| Compound | Symmetry | Functional | CBM effective mass [mₑ] |
|---|---|---|---|
| KAgHfF6 | P312 | ML-r2SCAN | 0.70 |
| Cl2Ge13H17NO | #4 | ML-r2SCAN+rVV10 | 1.23 |